Calculated results with some random noise added

Formula; Symmetry; System; Theory; Result
cubic calcium difluoride; Fm-3m; V_F-mediated Cl_F diffusion, fluorite-type, 1+ charge state; approximate HSE06; migration barrier (in all three dimensions) 0.71 eV
B4 zinc monoxide; -; Zn vacancy (VZn); approximate HSE06; transition level above valence band (-1/-2) 1.26 eV
C; Fd-3m; Mg on C's site next to Sn on C's site; approximate HSE06; transition level above valence band (+1/0) 0.58 eV
cubic aluminium; Fm-3m; interstitial F diffusion, fcc; approximate r2SCAN; migration barrier (in all three dimensions) 0.78 eV